Surrogate-model predictions

Ru2B3(10-10) on Y5Si3(10-10) was studied in ML-r2SCAN+rVV10, where its work of separation equals 3.9 J/m².
Within ML-r2SCAN+rVV10, BaAg5(0001) on BaNbO3(110) is found to have a work of separation of 1.1 J/m².
Within ML-r2SCAN+rVV10, Fe(110) on CdO(100) (remark: this method failed a lab check: work of separation) is found to have a work of separation of 1.9 J/m².
ScB12(100) on Si(100) was studied in ML-r2SCAN+rVV10 (remark: this method failed a lab check: work of separation), where its work of separation equals 2.6 J/m².
Within ML-r2SCAN+rVV10, CoAl(110) on ReO3(110) (remark: this method has passed no lab check, and failed one on pairs that react) is found to have a work of separation of 1.3 J/m².
Al(111) on RhSi(110) (FeSi structure) was studied in ML-r2SCAN+rVV10 (remark: this method has passed no lab check, and failed one on pairs that react), where its work of separation equals 2.3 J/m².
Pbcn Rh2S3(010) on F-43m CdSe(110) was studied in ML-r2SCAN+rVV10, where its work of separation equals 0.9 J/m².
Within ML-r2SCAN+rVV10, V3Sb(110) on BaGeF6(01-12) (remark: this method failed a lab check: work of separation) is found to have a work of separation of 1.6 J/m².
R-3m CaCN2(01-12) on R-3m Cs2O(10-14) was studied in ML-r2SCAN+rVV10, where its work of separation equals 0.6 J/m².
Within ML-r2SCAN+rVV10, Pnma PtSi(101) on P42/mnm TiO2(110) (remark: this method failed a lab check: work of separation) is found to have a work of separation of 1 J/m².
Within ML-r2SCAN+rVV10, Pnma CaTiO3(001) on Fd-3m Si(100) is found to have a work of separation of 1.4 J/m².
Within ML-r2SCAN+rVV10, P4mm BaTiO3(100) on Fm-3m CdF2(110) is found to have a work of separation of 1.4 J/m².
Within ML-r2SCAN+rVV10, Cr(110) on LaInO3(010) (orthorhombic perovskite structure) (remark: this method failed a lab check: a work of adhesion's change between two substrates) is found to have a work of separation of 3 J/m².
La(001) on LaB6(111) was studied in ML-r2SCAN+rVV10 (remark: this method has passed no lab check, and failed one on pairs that react), where its work of separation equals 2 J/m².
Ba2ZrO4(001) on Ba2PbO4(001) was studied in ML-r2SCAN+rVV10, where its work of separation equals 1.6 J/m².
Pnma YAlO3(100) on Pnma ScAlO3(001) was studied in ML-r2SCAN+rVV10, where its work of separation equals 3.5 J/m².
CuS(0001) on WP2(021) was studied in ML-r2SCAN+rVV10, where its work of separation equals 1.3 J/m².
Nb(110) on PtCoO2(11−20) was studied in ML-r2SCAN+rVV10 (remark: this method has passed no lab check, and failed one on pairs that react), where its work of separation equals 4.1 J/m².
Within ML-r2SCAN+rVV10, R-3m KNdTe2(10-14) on R-3c GaBO3(10-11) is found to have a work of separation of 1.1 J/m².
Ga(111) on MgSiAs2(100) was studied in ML-r2SCAN+rVV10 (remark: this method failed a lab check: work of separation), where its work of separation equals 1.3 J/m².
Sr(10-11) on SiC(110) [F-43m] was studied in ML-r2SCAN+rVV10 (remark: this method failed a lab check: work of separation), where its work of separation equals 2.1 J/m².
NbPd3(112) on Hf3Ge2(110) was studied in ML-r2SCAN+rVV10, where its work of separation equals 4.1 J/m².
Within ML-r2SCAN+rVV10, Sc2C(0001) on hexagonal NbN(10-11) is found to have a work of separation of 2.8 J/m².
Within ML-r2SCAN+rVV10, PtSb(10-10) on AgAlSe2(110) (remark: this method failed a lab check: work of separation) is found to have a work of separation of 0.8 J/m².
Within ML-r2SCAN+rVV10, Cr(110) on MoSi2(110) (remark: this method has passed no lab check, and failed one on pairs that react) is found to have a work of separation of 4.5 J/m².
Bi(01-12) on MgNb2O6(010) was studied in ML-r2SCAN+rVV10 (remark: this method failed a lab check: work of separation), where its work of separation equals 0.4 J/m².
Co2MnAl(111) on Co2MnSi(111) was studied in ML-r2SCAN+rVV10, where its work of separation equals 6.3 J/m².
CsF(100) on FeSi(100) was studied in ML-r2SCAN+rVV10, where its work of separation equals 0.8 J/m².
Within ML-r2SCAN+rVV10, TaSi2(0001) on ScAl3(110) is found to have a work of separation of 3.1 J/m².
FeNi(101) on HfSi2(010) was studied in ML-r2SCAN+rVV10, where its work of separation equals 4.2 J/m².
YMg(111) on LuS(100) was studied in ML-r2SCAN+rVV10, where its work of separation equals 1.3 J/m².
Within ML-r2SCAN+rVV10, Pm-3m Fe4N(100) on Fm-3m Au(100) is found to have a work of separation of 4 J/m².